Task: estimate the ML-r²SCAN+rVV10 result for the hexagonal Si₃N₄(101̄0)/cubic AlP(110) interface (remark: this method failed a lab check).
Answer: ideal work of separation 1.9 J m⁻²

Q: What does ML-r²SCAN+rVV10 give for the hcp Tl(101̄1)/tetragonal Ga₂AsP(100) [zincblende (110)] interface (remark: this method failed a lab check)?
A: The ideal work of separation is 0.8 J m⁻².

Q: What does ML-r²SCAN+rVV10 give for the rhombohedral RbTbSe₂(0001)/tetragonal TaP(001) interface (remark: this method failed a lab check)?
A: The ideal work of separation is 0.4 J m⁻².

Task: estimate the ML-r²SCAN+rVV10 result for the rhombohedral KPrO₂(101̄4)/tetragonal TiSb₂(112) interface (remark: this method failed a lab check).
Answer: ideal work of separation 0.8 J m⁻²

Q: What does ML-r²SCAN+rVV10 give for P42/nmc ZrO2(100) on C2/m Ca3V2O8(100) (remark: this method failed a lab check)?
A: The ideal work of separation is 1.5 J m⁻².

Task: estimate the ML-r²SCAN+rVV10 result for Im-3m Na(110) on F-43m NbFeSb(110) (remark: this method failed a lab check).
Answer: ideal work of separation 1.3 J m⁻²

Q: What does ML-r²SCAN+rVV10 give for the rhombohedral Sb(011̄5)/cubic CaSe(100) interface (remark: this method failed a lab check)?
A: The ideal work of separation is 0.4 J m⁻².

Q: What does ML-r²SCAN+rVV10 give for the cubic Cs₂PtCl₆(111)/fcc Ag(100) interface (remark: this method failed a lab check)?
A: The ideal work of separation is 0.7 J m⁻².

Task: estimate the ML-r²SCAN+rVV10 result for the rhombohedral Ba₃W₂O₉(112̄3)/bcc Na(110) interface (remark: this method failed a lab check).
Answer: ideal work of separation 0.7 J m⁻²

Q: What does ML-r²SCAN+rVV10 give for the orthorhombic CoGe₂(110)/hexagonal NiSb(101̄1) interface (remark: this method failed a lab check)?
A: The ideal work of separation is 2.6 J m⁻².

Task: estimate the ML-r²SCAN+rVV10 result for the fcc Pt(111)/rhombohedral Zr₃O(101̄1) interface (remark: this method failed a lab check).
Answer: ideal work of separation 5.3 J m⁻²

Task: estimate the ML-r²SCAN+rVV10 result for Fm-3m Pt(100) on P-43m Cu3NbS4(110) (remark: this method failed a lab check).
Answer: ideal work of separation 2.1 J m⁻²